Estimates, from a fitted model

ML-estimated formation energy [eV atom⁻¹]
BaCa2O6Se | -2.53
CaH10O9S | -1.41
Cd2N6 | 0.53
Hf0.93Y0.07O1.94 | -3.89
GdCoSe0.0297O2.9383 | -2.57
HfAl1.55Zn1.45 | -0.45
O11RuSiV3 | -2.25
As2Ge3S8 | -0.34
Br21Cl12Cs9Dy6Tb2 | -2.33
In1.7Cu0.43Se2.57 | -0.58
Ga0.149Fe2.831O4 | -1.70
LuGa4 | -0.42
HfAl1.6Zn1.4 | -0.46
Na3S2 | -1.15
Bi2O9Sr4 | -2.27
Na2Pd3S4 | -0.70
cerium monocarbide | -0.47
Fe2SnO4F2 | -2.01
thallium(III) sulfide | -0.24
LaAu5 | -0.42
CsDySe2 | -1.98
I6LaNaRb2 | -1.68
Zn3O4 (Fd-3m) | -1.49
GaNiRu2 | -0.18